Q: What does an ML model of a dielectric-dependent hybrid + spin-orbit coupling give for the β-(Al0.375Ga0.625)2O3–β-AlGaO3 heterointerface, pseudomorphic on β-Al0.25Ga1.75O3(−201) (remark: this method failed a lab check)?
A: The valence-band offset (first layer minus the second layer) is 0.08 eV.

Q: What does an ML model of a dielectric-dependent hybrid + spin-orbit coupling give for AgNbO3/K0.5Na0.5SbO3 on BaHf0.75Sn0.25O3(001) (remark: this method failed a lab check)?
A: The valence-band offset (first layer minus the second layer) is 0.84 eV.

Task: estimate the ML model of a dielectric-dependent hybrid + spin-orbit coupling result for the β-Al0.25In0.25Ga1.5O3–β-AlIn0.25Ga0.75O3 heterointerface, pseudomorphic on β-Ga2O3(−201) (remark: this method failed a lab check).
Answer: valence-band offset (first layer minus the second layer) 0.18 eV

Task: estimate the ML model of a dielectric-dependent hybrid + spin-orbit coupling result for β-Al1.5Ga0.5O3/β-Al0.5In0.25Ga1.25O3 on β-AlGaO3(−201) (remark: this method failed a lab check).
Answer: valence-band offset (first layer minus the second layer) -0.61 eV

Q: What does an ML model of a dielectric-dependent hybrid + spin-orbit coupling give for the β-(Al0.25Ga0.75)2O3–β-Al0.75In0.25GaO3 heterointerface, pseudomorphic on β-Al1.25In0.5Ga0.25O3(001) (remark: this method failed a lab check)?
A: The valence-band offset (first layer minus the second layer) is 0.08 eV.

Task: estimate the ML model of a dielectric-dependent hybrid + spin-orbit coupling result for the β-Ga2O3–β-Al0.25In0.5Ga1.25O3 heterointerface, pseudomorphic on β-Al0.75In0.5Ga0.75O3(010) (remark: this method failed a lab check).
Answer: valence-band offset (first layer minus the second layer) -0.09 eV

Task: estimate the ML model of a dielectric-dependent hybrid + spin-orbit coupling result for β-AlIn0.25Ga0.75O3/β-Al0.25In0.25Ga1.5O3 on β-Al1.25In0.5Ga0.25O3(001) (remark: this method failed a lab check).
Answer: valence-band offset (first layer minus the second layer) -0.15 eV

Task: estimate the ML model of a dielectric-dependent hybrid + spin-orbit coupling result for the BaHf0.5Ge0.5O3–Ca0.5Pb0.5Sn0.5Ti0.5O3 heterointerface, pseudomorphic on LaSc0.5Lu0.5O3(001) (remark: this method failed a lab check).
Answer: valence-band offset (first layer minus the second layer) -1.12 eV

Q: What does an ML model of a dielectric-dependent hybrid + spin-orbit coupling give for the BaHf0.75Ti0.25O3–K0.5Ag0.5TaO3 heterointerface, pseudomorphic on SrZr0.5Sn0.5O3(001) (remark: this method failed a lab check)?
A: The valence-band offset (first layer minus the second layer) is -0.38 eV.

Task: estimate the ML model of a dielectric-dependent hybrid + spin-orbit coupling result for the LaAlO3–BaZr0.75Sn0.25O3 heterointerface, pseudomorphic on YLuO3(001) (remark: this method failed a lab check).
Answer: valence-band offset (first layer minus the second layer) 0.59 eV

Task: estimate the ML model of a dielectric-dependent hybrid + spin-orbit coupling result for the AgNbO3–Ba0.5Sr0.5Hf0.25Ti0.75O3 heterointerface, pseudomorphic on SrTiO3(001) (remark: this method failed a lab check).
Answer: valence-band offset (first layer minus the second layer) 0.79 eV

Q: What does an ML model of a dielectric-dependent hybrid + spin-orbit coupling give for the CaZrO3–LaAl0.5Sc0.5O3 heterointerface, pseudomorphic on LaGaO3(001) (remark: this method failed a lab check)?
A: The valence-band offset (first layer minus the second layer) is -0.40 eV.

Q: What does an ML model of a dielectric-dependent hybrid + spin-orbit coupling give for the KNb0.5Sb0.5O3–CaHfO3 heterointerface, pseudomorphic on BiSc0.75In0.25O3(001) (remark: this method failed a lab check)?
A: The valence-band offset (first layer minus the second layer) is 0.07 eV.

Task: estimate the ML model of a dielectric-dependent hybrid + spin-orbit coupling result for the β-(Al0.25Ga0.75)2O3–β-(Al0.625Ga0.375)2O3 heterointerface, pseudomorphic on β-Al0.25In0.25Ga1.5O3(010) (remark: this method failed a lab check).
Answer: valence-band offset (first layer minus the second layer) 0.15 eV

Q: What does an ML model of a dielectric-dependent hybrid + spin-orbit coupling give for the Sr0.5Ca0.5TiO3–Na0.5Ag0.5TaO3 heterointerface, pseudomorphic on KNbO3(001) (remark: this method failed a lab check)?
A: The valence-band offset (first layer minus the second layer) is -0.17 eV.

Q: What does an ML model of a dielectric-dependent hybrid + spin-orbit coupling give for β-Al0.5Ga1.5O3/β-Al0.25In0.25Ga1.5O3 on β-In0.25Ga1.75O3(−201) (remark: this method failed a lab check)?
A: The valence-band offset (first layer minus the second layer) is -0.06 eV.

Q: What does an ML model of a dielectric-dependent hybrid + spin-orbit coupling give for the KTaO3–LaGa0.5Sc0.5O3 heterointerface, pseudomorphic on SrSn0.25Ti0.75O3(001) (remark: this method failed a lab check)?
A: The valence-band offset (first layer minus the second layer) is -0.14 eV.

Q: What does an ML model of a dielectric-dependent hybrid + spin-orbit coupling give for the β-(Al0.75In0.25)2O3–β-Al0.25In0.25Ga1.5O3 heterointerface, pseudomorphic on β-Ga2O3(001) (remark: this method failed a lab check)?
A: The valence-band offset (first layer minus the second layer) is -0.29 eV.

Q: What does an ML model of a dielectric-dependent hybrid + spin-orbit coupling give for the β-AlGaO3–β-Al0.5In0.25Ga1.25O3 heterointerface, pseudomorphic on β-AlIn0.25Ga0.75O3(010) (remark: this method failed a lab check)?
A: The valence-band offset (first layer minus the second layer) is -0.12 eV.

Task: estimate the ML model of a dielectric-dependent hybrid + spin-orbit coupling result for PbHfO3/SrTiO3 on SrTiO3(001) (remark: this method failed a lab check).
Answer: valence-band offset (first layer minus the second layer) 0.65 eV

Q: What does an ML model of a dielectric-dependent hybrid + spin-orbit coupling give for the β-(Al0.625Ga0.375)2O3–β-(Al0.375Ga0.625)2O3 heterointerface, pseudomorphic on β-AlGaO3(010) (remark: this method failed a lab check)?
A: The valence-band offset (first layer minus the second layer) is -0.10 eV.

Task: estimate the ML model of a dielectric-dependent hybrid + spin-orbit coupling result for β-Al0.25In0.25Ga1.5O3/β-Al1.5In0.25Ga0.25O3 on β-Al0.5Ga1.5O3(010) (remark: this method failed a lab check).
Answer: valence-band offset (first layer minus the second layer) 0.23 eV

Task: estimate the ML model of a dielectric-dependent hybrid + spin-orbit coupling result for the β-(Al0.625Ga0.375)2O3–β-Al1.25In0.25Ga0.5O3 heterointerface, pseudomorphic on β-Al0.25Ga1.75O3(010) (remark: this method failed a lab check).
Answer: valence-band offset (first layer minus the second layer) 0.08 eV

Q: What does an ML model of a dielectric-dependent hybrid + spin-orbit coupling give for the CaSnO3–PbSnO3 heterointerface, pseudomorphic on KNbO3(001) (remark: this method failed a lab check)?
A: The valence-band offset (first layer minus the second layer) is -1.27 eV.

Task: estimate the ML model of a dielectric-dependent hybrid + spin-orbit coupling result for the La0.5Bi0.5Al0.5Sc0.5O3–LaAl0.75In0.25O3 heterointerface, pseudomorphic on SrTiO3(001) (remark: this method failed a lab check).
Answer: valence-band offset (first layer minus the second layer) 0.77 eV

Task: estimate the ML model of a dielectric-dependent hybrid + spin-orbit coupling result for the β-(Al0.75Ga0.25)2O3–β-Ga2O3 heterointerface, pseudomorphic on β-Al0.5Ga1.5O3(−201) (remark: this method failed a lab check).
Answer: valence-band offset (first layer minus the second layer) -0.38 eV

Q: What does an ML model of a dielectric-dependent hybrid + spin-orbit coupling give for the KNbO3–PbTiO3 heterointerface, pseudomorphic on KTaO3(001) (remark: this method failed a lab check)?
A: The valence-band offset (first layer minus the second layer) is -0.99 eV.

Q: What does an ML model of a dielectric-dependent hybrid + spin-orbit coupling give for the Ba0.5Pb0.5TiO3–Ba0.5Pb0.5Zr0.5Ge0.5O3 heterointerface, pseudomorphic on KTaO3(001) (remark: this method failed a lab check)?
A: The valence-band offset (first layer minus the second layer) is 0.28 eV.

Task: estimate the ML model of a dielectric-dependent hybrid + spin-orbit coupling result for the LaInO3–BaSnO3 heterointerface, pseudomorphic on KTaO3(001) (remark: this method failed a lab check).
Answer: valence-band offset (first layer minus the second layer) 0.82 eV

Task: estimate the ML model of a dielectric-dependent hybrid + spin-orbit coupling result for the KNbO3–Ba0.5Pb0.5HfO3 heterointerface, pseudomorphic on BaTiO3(001) (remark: this method failed a lab check).
Answer: valence-band offset (first layer minus the second layer) -0.52 eV

Task: estimate the ML model of a dielectric-dependent hybrid + spin-orbit coupling result for the Ba0.5Pb0.5ZrO3–NaTaO3 heterointerface, pseudomorphic on K0.5Na0.5Ta0.75Nb0.25O3(001) (remark: this method failed a lab check).
Answer: valence-band offset (first layer minus the second layer) 0.90 eV

Q: What does an ML model of a dielectric-dependent hybrid + spin-orbit coupling give for the KTa0.5Sb0.5O3–SrHf0.25Ti0.75O3 heterointerface, pseudomorphic on SrTiO3(001) (remark: this method failed a lab check)?
A: The valence-band offset (first layer minus the second layer) is -0.68 eV.